Neural-network predictions (not simulated directly).

[an ML model of a dielectric-dependent hybrid with spin–orbit coupling] K0.5Na0.5SbO3–LaGa0.5Y0.5O3 heterointerface grown on Ca0.5Pb0.5Zr0.5Ge0.5O3(001) (remark: this method failed a lab check): conduction band discontinuity ΔEc (positive if higher in LaGa0.5Y0.5O3) = 3.95 eV
[an ML model of a dielectric-dependent hybrid with spin–orbit coupling] K0.5Na0.5TaO3–LaAl0.25Lu0.75O3 heterointerface grown on KTaO3(001) (remark: this method failed a lab check): conduction band discontinuity ΔEc (positive if higher in LaAl0.25Lu0.75O3) = 3.10 eV
[an ML model of a dielectric-dependent hybrid with spin–orbit coupling] CaZr0.25Ti0.75O3/Ba0.5Sr0.5GeO3 on SrTiO3(001) (remark: this method failed a lab check): conduction band discontinuity ΔEc (positive if higher in Ba0.5Sr0.5GeO3) = -2.27 eV
[an ML model of a dielectric-dependent hybrid with spin–orbit coupling] NaSbO3–CaTiO3 heterointerface grown on Ba0.5Pb0.5Hf0.75Sn0.25O3(001) (remark: this method failed a lab check): conduction band discontinuity ΔEc (positive if higher in CaTiO3) = 1.49 eV